Approximate values from a learned model for real and hypothetical materials (not simulated directly)

At the ML-r²SCAN level, HfMg<sub>4</sub>Th (Imm2) shows a formation energy of 0.04 eV/atom.